{"formula": "rhombohedral GdCl (gadolinium monochloride)", "sg": "R-3m", "xc": "ML-r2SCAN+rVV10", "imaginary dielectric function ε2 (interband only) at 0.75 eV": 6.9}
{"formula": "orthorhombic LaFe6Cu2Si10Pd", "sg": "Cmcm", "xc": "ML-r²SCAN", "imaginary dielectric function ε2 (interband only) at 0.75 eV": 30.0}
{"formula": "Ti3RhIr2Cu3", "sg": "P-62m", "xc": "ML-r²SCAN", "imaginary dielectric function ε2 (interband only) at 0.75 eV": 40.6}
{"formula": "HfNb3V8", "sg": "P3m1", "xc": "ML-r²SCAN", "imaginary dielectric function ε2 (interband only) at 0.75 eV": 64}
{"formula": "LaGe2PdSi", "sg": "P4/nmm", "xc": "ML-r²SCAN", "imaginary dielectric function ε2 (interband only) at 0.75 eV": 44.0}
{"formula": "tetragonal Y3TiBe5Ge3Rh8", "sg": "P4/mmm", "xc": "ML-r²SCAN", "imaginary dielectric function ε2 (interband only) at 0.75 eV": 38.1}
{"formula": "orthorhombic NbPd2Ge3", "sg": "Pmc21", "xc": "ML-r²SCAN", "imaginary dielectric function ε2 (interband only) at 0.75 eV": 36.3}
{"formula": "monoclinic Mo4Ge5Si2", "sg": "P2/m", "xc": "ML-r²SCAN", "imaginary dielectric function ε2 (interband only) at 0.75 eV": 21.2}
{"formula": "tetragonal La2AgZn4Co3", "sg": "P-4m2", "xc": "ML-r²SCAN", "imaginary dielectric function ε2 (interband only) at 0.75 eV": 52}
{"formula": "Sr3GaAlSi2", "sg": "Imm2", "xc": "ML-r²SCAN", "imaginary dielectric function ε2 (interband only) at 0.75 eV": 5.8}
{"formula": "hexagonal La2IrAu3", "sg": "P6/mmm", "xc": "ML-r²SCAN", "imaginary dielectric function ε2 (interband only) at 0.75 eV": 33.0}
{"formula": "tetragonal UAu2Si2", "sg": "I4/mmm", "xc": "ML-r²SCAN", "imaginary dielectric function ε2 (interband only) at 0.75 eV": 37.4}